Surrogate-model predictions

| formula | method | remark | result |
|---|---|---|---|
| TaNi$_{3}$(010) [Pmmn] covered by Ag$_{3}$Sn(021) [Pmmn] | ML-estimated r2SCAN+rVV10 | - | work per unit area to separate the interface into two free surfaces 3.19 J/m^2 |
| I222 Ag2BaSnS4(001) on Fm-3m NaI(100) | ML-estimated r2SCAN+rVV10 | - | work per unit area to separate the interface into two free surfaces 0.25 J/m^2 |
| TaNi$_{2}$(112) [I4/mmm] covered by Cu(111) [Fm$\bar{3}$m] | ML-estimated r2SCAN+rVV10 | - | work per unit area to separate the interface into two free surfaces 3.47 J/m^2 |
| Pm-3n Nb3Ge(111) on Pm-3m SmRh(111) | ML-estimated r2SCAN+rVV10 | - | work per unit area to separate the interface into two free surfaces 3.72 J/m^2 |
| CoAl(110) [Pm$\bar{3}$m] covered by Y$_{2}$BiO$_{2}$(101) [I4/mmm] | ML-estimated r2SCAN+rVV10 | - | work per unit area to separate the interface into two free surfaces 1.59 J/m^2 |
| YCo$_{5}$(0001) [P6/mmm] covered by Pd(111) [Fm$\bar{3}$m] | ML-estimated r2SCAN+rVV10 | - | work per unit area to separate the interface into two free surfaces 4.51 J/m^2 |
| GeS(100) [Pnma] covered by TiSi$_{2}$(010) [Cmcm] | ML-estimated r2SCAN+rVV10 | this method failed a lab check: work of separation | work per unit area to separate the interface into two free surfaces 1.59 J/m^2 |
| Mo$_{5}$Ge$_{3}$(100) [I4/mcm] covered by TiTc(100) [Pm$\bar{3}$m] | ML-estimated r2SCAN+rVV10 | - | work per unit area to separate the interface into two free surfaces 3.99 J/m^2 |
| NbSi$_{2}$(0001) [P6$_{2}$22] covered by Ir$_{3}$Si(110) [I4/mcm] | ML-estimated r2SCAN+rVV10 | - | work per unit area to separate the interface into two free surfaces 5.56 J/m^2 |
| Ni$_{2}$B(110) [I4/mcm] covered by YGe(010) [Cmcm] | ML-estimated r2SCAN+rVV10 | - | work per unit area to separate the interface into two free surfaces 3.31 J/m^2 |
| YSi(111) [Cmcm] covered by V$_{3}$Si(110) [Pm$\bar{3}$n] | ML-estimated r2SCAN+rVV10 | - | work per unit area to separate the interface into two free surfaces 3.17 J/m^2 |
| Ta$_{3}$S$_{2}$(010) [Aem2] covered by ThN(100) [Fm$\bar{3}$m] | ML-estimated r2SCAN+rVV10 | - | work per unit area to separate the interface into two free surfaces 1.53 J/m^2 |
| Ba$_{2}$TiO$_{4}$(10$\bar{1}$) [P2$_{1}$/c] covered by Ir$_{2}$Si(010) [Pnma] | ML-estimated r2SCAN+rVV10 | this method failed a lab check: work of separation | work per unit area to separate the interface into two free surfaces 1.22 J/m^2 |
| R-3m Y2C(10-14) on Fm-3m HgPo(110) | ML-estimated r2SCAN+rVV10 | - | work per unit area to separate the interface into two free surfaces 2.42 J/m^2 |
| Bi$_{4}$Se$_{3}$(0001) [R$\bar{3}$m] covered by Sn(110) [I4$_{1}$/amd] | ML-estimated r2SCAN+rVV10 | - | work per unit area to separate the interface into two free surfaces 0.52 J/m^2 |
| TiN(001) on a ReO$_{3}$(110) substrate | ML-estimated r2SCAN+rVV10 | this method has passed no lab check, and failed one on pairs that react | reversible work per unit area to separate the interface into two free surfaces 1.45 J/m^2 |